# Learned estimates of DFT results for known or invented materials

ML-r2SCAN+rVV10 run on Sb2Te3 monolayer/AuIn2(111) interface finished: unrelaxed W_sep = 0.51 J/m^2
ML-r2SCAN+rVV10 with HSE06 band edges run on TlSbS2 [P-1], Sb on S's site (remark: further charges may be stable) finished: (+1/0) charge transition level above the VBM = 0.74 eV
ML-HSE06 hybrid DFT run on samarium hafnium telluride (Sm2HfTe5) [Pnma] (remark: 4f levels left out) finished: predicted band gap = 0.81 eV
ML-r2SCAN meta-GGA run on ordered Li3Al0.75In2.25Cd2 [Immm] finished: shear elastic modulus = 23.5 GPa
ML-r2SCAN meta-GGA run on Ru-Au compound Ru7Au2 [P-31m] finished: bulk elastic modulus = 257 GPa
ML-HSE06 hybrid DFT run on magnesium zinc oxide (Mg2ZnO3) [Cmc21], Li-for-Mg substitution (remark: further charges may be stable) finished: acceptor ionization energy (0/−1) = 0.89 eV
an ML model of a learned potential run on amorphous Ge18Si8Te60Se14 finished: ρ_mass = 4.86 g/cm³
ML-r2SCAN meta-GGA run on a-SiO2/(Pm,Ga)Ox/a-HfO2 (Pm:Ga = 75:25 in the interlayer) (remark: a learned potential made the glass; this method failed a lab check; the HfO2 is largely crystalline) finished: ΔVth = -0.436 V
ML-r2SCAN+rVV10 run on monolayer GaS on Td-WTe2 finished: unrelaxed W_sep = 0.24 J/m^2
ML-r2SCAN+rVV10 run on film of Ag(111) on MgF2(101) (remark: this method failed a lab check) finished: reversible work per unit area to separate the interface into two free surfaces = 0.44 J/m^2
ML-HSE06 hybrid DFT run on mercury cadmium sulfide (Hg2CdS3) [Cc], S antisite on the Cd site (remark: further charges may be stable) finished: (+1/0) charge transition level above the VBM = 0.65 eV
ML-r2SCAN+U run on Ba2Mn(SH)6 [P21/c] (remark: without LO-TO splitting) finished: highest optical phonon frequency at Γ = 2952 cm^-1